Estimated by a model fitted to DFT

Fm-3m NdTe(100) on Fm-3m ZrN(100) by estimated r²SCAN+rVV10 => work of separation 1.21 J/m2
VB (010)/HfN (100) stack by estimated r²SCAN+rVV10 => work of separation 2.97 J/m2